Machine-learning estimates, not calculations

Task: estimate the ML-estimated r2SCAN+rVV10 result for LaSF (001) on top of SrZn2As2 (10-11).
Answer: work of separation W_sep 0.81 J/m²

Q: What does ML-estimated r2SCAN+rVV10 give for P6222 TaGe2(10-10) on P21/m PbTi3O7(001) (remark: this method failed a lab check: work of separation)?
A: The work of separation W_sep is 1.86 J/m².

Task: estimate the ML-estimated r2SCAN+rVV10 result for Ba3P4 (010) on top of Sn2S3 (001).
Answer: work of separation W_sep 0.66 J/m²

Task: estimate the ML-estimated r2SCAN+rVV10 result for P63/mmc Pm(0001) on Fm-3m LaMg3(100).
Answer: work of separation W_sep 1.84 J/m²

Task: estimate the ML-estimated r2SCAN+rVV10 result for SrHfO3 (101) on top of tetragonal BaTiO3 (100).
Answer: work of separation W_sep 3.1 J/m²

Q: What does ML-estimated r2SCAN+rVV10 give for Nb3Te (100) on top of BaTiF6 (10-10) (remark: this method failed a lab check: work of separation)?
A: The work of separation W_sep is 0.77 J/m².

Q: What does ML-estimated r2SCAN+rVV10 give for R-3m Sr2NI(10-14) on R-3m RbLuSe2(10-14)?
A: The work of separation W_sep is 1.05 J/m².

Task: estimate the ML-estimated r2SCAN+rVV10 result for BaNb7O9 (001) on top of PdCoO2 (01-15).
Answer: work of separation W_sep 2.02 J/m²